Calculated results with some random noise added

[approximate HSE06] diamond, arsenic at a carbon site next to a S_C substitution (remark: As_C–S_C(-1) has rearranged away from the named sites; the host may rearrange around As_C–S_C(-1)): binding energy (positive if they attract) (As_C(0) + S_C(-1) → As_C–S_C(-1)) = 4.89 eV
[approximate HSE06] wurtzite ZnO, single Cl atom replacing O adjacent to the N-on-O substitution: binding energy of the complex formed via Cl_O(+1) + N_O(-1) → Cl_O–N_O(0) = 0.74 eV
[approximate HSE06] m-HfO2, N_i defect directly beside an interstitial N atom (remark: N_i–N_i(+6) may not be converged; N_i can rearrange into a lower defect): fixed-charge binding energy for N_i(+3) + N_i(+3) → N_i–N_i(+6) = -0.85 eV
[approximate HSE06] zinc-blende ZnSe (F-43m), Se monovacancy adjacent to N at a site normally held by Se: binding energy for all-neutral constituents = 1.59 eV
[approximate HSE06] h-BN, first-neighbour pair formed by the C-on-B substitution and substitutional C on the B site: binding energy for C_B(-1) + C_B(0) → C_B–C_B(-1) = 0.18 eV
[approximate HSE06] β-Si3N4, Ge at a site normally held by Si directly beside a single N vacancy: binding energy (positive if they attract) (Fermi level at mid-gap) = 1.25 eV
[approximate HSE06] 2H-MoS2 (P63/mmc), P on S's site next to Ti on Mo's site: defect-pair binding energy for P_S(-1) + Ti_Mo(0) → P_S–Ti_Mo(-1) = -0.66 eV
[approximate HSE06] 4H-SiC, one Ge atom in place of a host Si atom and substitutional Al on the Si site on neighbouring sites: binding energy (positive if they attract) (Fermi level at the valence band's top) = -0.42 eV
[approximate HSE06] zinc-blende GaP, N substituting for P paired with Te substituting for P: complex binding energy with E_F at the valence band's top = 0.1 eV
[approximate HSE06] zinc-blende GaAs, complex of Cu replacing a Ga atom and Si substituting for Ga: neutral-state association energy = 1.81 eV
[approximate HSE06] diamond-cubic Ge, 1NN complex of C substituting for Ge with one P atom in place of a host Ge atom: binding energy (attraction positive) for C_Ge(0) + P_Ge(+1) + e⁻ → C_Ge–P_Ge(0) = 0.48 eV
[approximate HSE06] HfZrO4 (Pc), W_Hf-V_O complex, an ordered alloy: binding energy of the pair in charge state +1 = 0.61 eV
[approximate HSE06] alpha-quartz SiO2 (P3221), Al_Si-Li_i complex (remark: some electrons of Al_Si–Li_i(-2) may be the host's own; the host may rearrange around Li_i(-1)): complex binding energy, Al_Si(-1) + Li_i(-1) → Al_Si–Li_i(-2) = -0.54 eV
[approximate HSE06] tetragonal SrTiO3, nearest-neighbour pair of Al at a site normally held by Ti and an extra H atom between lattice sites (remark: sensitive to the host's soft mode; the perfect host can distort, which the reference lacks): binding energy in the neutral charge state = 3.4 eV
[approximate HSE06] bixbyite In2O3, N substituting for O beside a Mg_In substitution: complex binding energy with E_F at mid-gap = 2.15 eV
[approximate HSE06] zinc-blende GaSb (F-43m), nearest-neighbour configuration of an interstitial H atom and the Ga_Sb substitutional defect (remark: Ga_Sb(0) may not be converged): binding energy at E_F = the valence band's top = 1.07 eV
[approximate HSE06] monoclinic ZrO2, N on O's site next to Ta on Zr's site: binding energy at E_F = mid-gap = 0.54 eV
[approximate HSE06] diamond cubic Si (Fd-3m), Te atom occupying a Si site beside a Ga_Si substitution: binding energy for Ga_Si(-1) + Te_Si(+1) → Ga_Si–Te_Si(0) = 0.79 eV
[approximate HSE06] alpha-SnO (P4/nmm), interstitial H beside a Ga_Sn substitution: binding energy with pair and constituents neutral = 2.32 eV
[approximate HSE06] wurtzite GaN (P63mc), germanium substituting for gallium next to a phosphorus atom occupying a nitrogen site: pair binding energy (Ge_Ga(+1) + P_N(0) → Ge_Ga–P_N(+1)) = 0.01 eV